Estimates for ideal, clean interfaces

{"compound": "Fm-3m DyH2(111) on C2/m NbTe2(20-1)", "method": "ML-estimated r2SCAN+rVV10", "work of separation [J/m²]": 1.41}
{"compound": "P63/mmc Pt2B(10-10) on Pnma BaI2(001)", "method": "ML-estimated r2SCAN+rVV10", "remark": "this method failed a lab check: work of separation", "work of separation [J/m²]": 0.61}
{"compound": "P-3m1 Cs2PtC2(10-10) covered by Pnma ZrGe(010)", "method": "ML-estimated r2SCAN+rVV10", "remark": "this method failed a lab check: work of separation", "work of separation [J/m²]": 0.53}
{"compound": "P2/c Lu2WO6(100) covered by Pm-3m YAg(110)", "method": "ML-estimated r2SCAN+rVV10", "remark": "this method failed a lab check: work of separation", "work of separation [J/m²]": 1.82}
{"compound": "P4_2/mnm RuO2(100) covered by Fm-3m YH2(111)", "method": "ML-estimated r2SCAN+rVV10", "work of separation [J/m²]": 4.27}
{"compound": "I4/mmm MoSi2(101) covered by P4/mmm NbIr(110)", "method": "ML-estimated r2SCAN+rVV10", "work of separation [J/m²]": 4.84}
{"compound": "Pm-3m LuPd(100) covered by Fd-3m Ti2C(110)", "method": "ML-estimated r2SCAN+rVV10", "work of separation [J/m²]": 3.48}
{"compound": "I-4 Cu2ZnSnS4(100) covered by I4_1/amd In2S3(001)", "method": "ML-estimated r2SCAN+rVV10", "work of separation [J/m²]": 0.3}